# Output of a DFT surrogate for possibly hypothetical materials

[ML-r2SCAN+rVV10] (011)-oriented Sr8RhO2 surface (space group P2_1): work function = 2.59 eV
[ML-DFT-r2SCAN] (100)-oriented NaZnGa3GeTe4 surface (space group P2_13): surface energy = 0.37 J/m2
[ML-HSE06 with spin–orbit coupling] Si0.125Ge0.875/Si0.96875Sn0.03125 on Ge(001) (remark: this method failed a lab check): electron barrier from the first layer into the second = -0.73 eV
[ML-DFT-r2SCAN] (0001)-oriented Hf4W3 surface (space group P6/mmm): surface energy = 2.48 J/m2
[ML-DFT-HSE06] ordered Lu2CSe0.5S0.5 (space group I-4), chromium dopant on a lutetium site (remark: further charges may be stable): transition level above valence band (+1/0) = 0.22 eV
[ML-r2SCAN+rVV10 with HSE06 band edges] trigonal strontium metaantimonate (10-12)/columbite calcium metaniobate (100) junction: valence offset (film less substrate) = -1.00 eV
[ML-DFT-r2SCAN] MnPdPt2 (space group P4/mmm): plasma frequency = 5.95 eV
[ML-r2SCAN+rVV10] Ge29P20Te32S19 glass (remark: a learned potential made the glass): Young's modulus = 25.2 GPa